These calculated values have been blurred a little, so none is exact

According to approximate HSE06, the Hf_Zr-La_Zr complex in monoclinic ZrO2 (space group P21/c) (remark: the host may rearrange around Hf_Zr–La_Zr(+1)) has a +2/+1 ionization level above the VBM of 0.49 eV.